Rough figures, taken from calculations and perturbed at random

formula	symmetry	case	functional	remark	result
alpha-Al2O3	R-3c	substitutional Zn on the Al sublattice next to a Cu atom at an interstitial site	approximate HSE06	the host may rearrange around Zn_Al–Cu_i(-2); Zn_Al–Cu_i can rearrange into a lower defect	ε(0/-2) referenced to the valence band edge 7.47 eV
monoclinic HfO2	-	C on O's site next to Nb on Hf's site	approximate HSE06	-	transition level above valence band (-2/-3) 4.89 eV
hexagonal La2O3	-	complex of the La vacancy and a vacancy left by a missing O atom at nearest-neighbour separation	approximate HSE06	the host may rearrange around v_La–v_O(+1)	+1/-1 level, VBM-referenced 1.31 eV
MgO	Fm-3m	Al substituting for Mg and one Ga atom in place of a host Mg atom on neighbouring sites	approximate HSE06	-	ε(+2/0) above the valence band maximum 5.39 eV